Estimates, from a fitted model

Columns: ML-estimated photoelectric work function [electronvolts]; ML-estimated enthalpy of formation [eV per atom]; ML-estimated characteristic Debye temperature [K]; ML-estimated point of fusion [kelvin]; ML-estimated bulk modulus [GPa]
CeB6C is 3.44, -0.52, 724, 2700, 190
CuCONI0.008Br0.032 is 5.33, -0.29, 213, 600, 18
RbHo3AuI13 is 4.86, -1.27, 107, 790, 13
Ag4TaYb2 is 3.51, -0.14, 179, 1100, 80
CoMg2N4V is 4.43, -0.81, 590, 1700, 140
Co6LiN4 is 4.54, -0.13, 467, 1400, 190
GeNb2Te4 is 4.48, -0.55, 210, 1400, 52
Gd2Sb4Hf2Fe2O19 is 5.04, -2.47, 441, 1800, 160
EuIn3P3S13 is 5.22, -0.74, 223, 1100, 28
K0.8Na0.2 is 2.39, 0.00, 98.9, 350, 3.9
Fe2OTi3 (P4132) is 3.93, -1.12, 473, 1800, 200
In2Zn8Se is 4.40, -0.14, 234, 720, 57
TlAs is 4.41, 0.00, 171, 710, 49
VAg2 is 4.38, 0.16, 256, 1300, 110
CH6NSn0.9Pt0.1Cl3 is 4.87, -0.52, 210, 430, 12
BrGaTe is 5.02, -0.73, 161, 850, 20